These calculated values have been blurred a little, so none is exact

Calculations on a missing Ge atom paired with an extra, interstitial O atom in SiGe, ordered as zinc blende (the real alloy is random) with approximate HSE06 (remark: the host may rearrange around v_Ge–O_i(-1); v_Ge–O_i(-2) can rearrange into a lower defect; the host may rearrange around v_Ge–O_i(-2); v_Ge–O_i can rearrange into a lower defect) yield an energy of the -1/-2 transition below the conduction band bottom of 0.18 eV. With approximate HSE06, we obtain for a complex of arsenic in place of one silicon atom and a vacancy on the carbon site in 4H-SiC (space group P63mc) a charge transition level (0/-1) below the conduction band minimum of 0.56 eV. With approximate HSE06, we obtain for the Sr-on-Hf substitution immediately neighbouring C on the O sublattice in HfO2 (space group Pca21) a distance of the -1/-2 level below the conduction band of 2.23 eV. Calculations on S occupying one O site adjacent to Al occupying one Si site in alpha-quartz SiO2 with approximate HSE06 yield a depth of the 0/-1 level below the CBM of 4.72 eV. With approximate HSE06, we obtain for the C_As substitutional defect paired with the Cu_Ga substitutional defect at nearest-neighbour distance in zinc-blende GaAs (space group F-43m) (remark: C_As–Cu_Ga(0) may not be converged) a 0/-1 transition level relative to the CBM (downward) of 1.39 eV. Calculations on phosphorus substituting for silicon in Si2N2O (space group Cmc21) with approximate HSE06 yield a CBM-referenced depth of ε(+1/-1) of 2.1 eV. With approximate HSE06, we obtain for the In_Ga substitutional defect as a nearest neighbour of the C-on-Ga substitution in wurtzite GaN (space group P63mc) a E_C − ε(+2/+1) of 2.98 eV. Calculations on a tantalum atom occupying a zirconium site beside an Al_Zr substitution in monoclinic ZrO2 (space group P21/c) with approximate HSE06 yield a 0/-1 level below the conduction band minimum of 0.06 eV. Calculations on C on Si's site next to interstitial Fe in diamond cubic Si (space group Fd-3m) with approximate HSE06 yield a +1/0 level below the conduction band minimum of 0.45 eV. With approximate HSE06, we obtain for an O vacancy beside S at an O site in β-Ga2O3 a ε(+2/0) measured down from the conduction band edge of 1.41 eV. With approximate HSE06, we obtain for the nearest-neighbour pair of a single Al atom replacing Zn and the N-on-O substitution in zincite (ZnO) a transition level below conduction band (+1/0) of 1.74 eV. With approximate HSE06, we obtain for the O interstitial directly beside a single P atom replacing Si in β-Si3N4 a transition level below conduction band (+1/0) of 4.71 eV. Calculations on substitutional Mg on the C sublattice next to a H atom at an interstitial site in C (space group Fd-3m) with approximate HSE06 yield a charge transition level (+1/0) below the conduction band minimum of 4.25 eV. With approximate HSE06, we obtain for silver substituting for zinc in zinc-blende ZnS a distance of the +1/0 level below the conduction band of 3.15 eV.